{"formula": "La₂O₃(0001)/Au(001) interface", "xc": "ML-r²SCAN+rVV10 with HSE06 band edges", "Schottky barrier to the conduction band [eV]": 3.03}
{"formula": "Y₂SiO₅(001)/Os(0001) interface", "xc": "ML-r²SCAN+rVV10 with HSE06 band edges", "Schottky barrier to the conduction band [eV]": 3.58}
{"formula": "tetragonal zirconia-type ZrO₂(101)/TiN(001) interface", "xc": "ML-r²SCAN+rVV10 with HSE06 band edges", "Schottky barrier to the conduction band [eV]": 1.14}
{"formula": "Li₂CO₃(001)/Ag(001) interface", "xc": "ML-r²SCAN+rVV10 with HSE06 band edges", "Schottky barrier to the conduction band [eV]": 3.55}
{"formula": "KCl(110)/Cd(0001) interface", "xc": "ML-r²SCAN+rVV10 with HSE06 band edges", "Schottky barrier to the conduction band [eV]": 2.63}
{"formula": "Si₂N₂O(110)/Os(0001) interface", "xc": "ML-r²SCAN+rVV10 with HSE06 band edges", "Schottky barrier to the conduction band [eV]": 4.31}
{"formula": "Sb(0001) on Sb2O3(100) (valentinite structure)", "xc": "ML-r²SCAN+rVV10 with HSE06 band edges", "Schottky barrier to the conduction band [eV]": 1.55}
{"formula": "LaOCl(001)/Pb(111) interface", "xc": "ML-r²SCAN+rVV10 with HSE06 band edges", "Schottky barrier to the conduction band [eV]": 1.47}